Estimates from a network trained on simulations for possibly hypothetical materials (not first-principles results).

ML-DFT (r2SCAN) gives non-crystalline Sc0.59Si0.41Ox (remark: a learned potential made the glass) a static relative permittivity of 11.5. ML-r2SCAN+rVV10 predicts that amorphous Sr44Na26Mg20Ni10 oxide (remark: a learned potential made the glass) has a volumetric mass density of 3.95 g cm⁻³. ML-DFT (r2SCAN) predicts that zinc tin molybdenum oxide (ZnSnMoO6) (space group P-3m1) has a formation energy from the elements of -1.79 eV atom⁻¹. ML-DFT (r2SCAN) gives V8Os (space group R-3) an incompressibility of 216 GPa. ML-DFT (r2SCAN) predicts that ZnGeIrPbO7 (space group Cmc21) (remark: without LO-TO splitting) has a top zone-centre optical mode of 735 cm^-1. ML-r2SCAN with HSE06's shift gives amorphous B83Hf10Y7 oxide (remark: a learned potential made the glass; this method failed a lab check) an estimated Tauc optical gap of 6.74 eV. ML-DFT (r2SCAN) gives amorphous Al60Co30Ni10 oxide (remark: a learned potential made the glass) a static relative permittivity of 10.3. ML-r2SCAN+rVV10 gives cubic lithium(110) on orthorhombic Ir3Si4(100), coincidence cell 2 (remark: this method failed a lab check) an interface separation energy of 2.53 J/m2. ML-DFT (r2SCAN) predicts that Mg dissolved in Cu at 600 K has a GB segregation free energy of -0.46 eV. ML-r2SCAN on a learned potential's paths gives Nb diffusion via vacancies in rubidium niobium oxide (RbNb3O8) (space group P21/m) (ion charge: 2, path: the easiest) a diffusion barrier of 2.05 eV. ML-r2SCAN with hybrid band edges gives the gallium nitride–a-Ta0.9Sn0.1O2.45 interface (remark: a learned potential made the glass; this method failed a lab check) an electron injection barrier of 1.09 eV. ML-r2SCAN+rVV10 predicts that intermetallic Sr6PtMn (space group R-3m) has an incompressibility of 17.7 GPa. ML-DFT (r2SCAN) gives Te3Pt2Se3 (space group Ia-3d) a shear elastic modulus of 28.5 GPa. ML-r2SCAN with HSE06 band edges gives Sr at the Ag position (SrAg) in silver copper indium sulfide (AgCuIn2S4) (space group I-42m) (remark: further charges may be stable) a donor level (0/+1) above Ev of 1.05 eV. ML-r2SCAN+rVV10 predicts that cubic germanium(100) on monoclinic lutetium pyrosilicate (010), coincidence cell 2 (remark: this method failed a lab check) has an interface separation energy of 1.09 J/m2. ML-r2SCAN+rVV10 with HSE06 band edges predicts that Cr at the Si position (CrSi) in silicon disulfide (space group P21/c) (in the growth limit that most favours this defect) (remark: further charges may be stable) has a defect formation energy with EF halfway between the VBM and CBM of 1.30 eV. ML-DFT (r2SCAN) gives LuMnSiO5 (space group P-1) a formation energy from the elements of -3.03 eV atom⁻¹. ML-r2SCAN+rVV10 gives amorphous Ga80W12La8 oxide (remark: a learned potential made the glass) a volumetric mass density of 5.53 g cm⁻³. an ML model of the study of adsorption in HSE06+D4 (starting from r2SCAN+rVV10's structures) predicts that the (100) surface of Y5Rh4In (space group P4/mmm) has a HSE06-D4 adsorption energy of CO of -2.52 eV. ML-DFT (r2SCAN) predicts that Sr3Ir on amorphous SiO2 (remark: a learned potential made the glass; this method failed a lab check) has an EWF of 2.86 eV. an ML model of a learned potential gives amorphous Al68Sr32 oxide a volumetric mass density of 3.43 g cm⁻³. ML-DFT (r2SCAN) gives ZnTa2(P2O7)3 (space group P21/c) an electron effective mass of 5.4 m_e. ML-r2SCAN, with HSE06's ε∞ predicts that niobium aluminum oxide (NbAlO4) (space group Cmmm) has a static dielectric constant κ of 52.9. an ML model of the study of adsorption in HSE06+D4 (starting from r2SCAN+rVV10's structures) predicts that TiMoCrMn2C2 (0001) (space group P3m1) has a HSE06-D4 adsorption energy of CO of -2.25 eV.